These calculated values have been blurred a little, so none is exact

| Crystal | Symmetry | Case | Functional | Remark | Result |
|---|---|---|---|---|---|
| In2O3 | Ia-3 | copper migration by the interstitial mechanism, bixbyite, charge +1 | approximate r2SCAN | - | migration barrier (in all three dimensions) 0.91 eV |
| GeO2 | - | N_O-V_O pair in the +1 charge state, α-quartz | approximate r2SCAN | r2SCAN's barrier changed by -0.34 eV from the smaller supercell to the larger, so it may not be converged in the cell's size; In r2SCAN a form with the empty site further from the guest, or the host further rearranged, lies up to 1.4 eV below the lowest compact form; The r2SCAN search in 243 sites also met a path whose top is at only about 2.0 eV | migration barrier (in all three dimensions) 2.73 eV |
| YOF | - | vacancy-assisted Be on Y sites (with V_Y) with charge -4, rhombohedral | approximate HSE06 | The guest and the vacancy have formal charges of one sign, so they may repel, and be kept together only by the definition; The lowest form's or the saddle's largest moves, in the smaller cell and then in HSE06, add up to over 0.8 Å, so HSE06's value is less sure | migration barrier (within the (0 0 1) plane) 2.02 eV |
| BeO | P63mc | F migration by the vacancy mechanism, wurtzite, on O's site, paired with a vacancy of O, charge +3 | approximate r2SCAN | The guest and the vacancy have formal charges of one sign, so they may repel, and be kept together only by the definition | activation energy for migration (within the (0 0 1) plane) 2.14 eV |
| α-Al2O3 | - | Mn interstitial with charge +1 | approximate HSE06 | At the highest saddle the closed shell isn't the lowest electronic state; If the spin changes on the way, to 4 unpaired electrons, the barrier in r2SCAN could be as low as 2.69 eV; If the spin changes on the way, to 4 unpaired electrons, the barrier in HSE06 could be as low as 2.47 eV; If the spin changes on the way, to 2 unpaired electrons, the barrier in r2SCAN in the smaller cell could be as low as 3.43 eV | long-range migration barrier (within the (0 0 1) plane) 4.47 eV |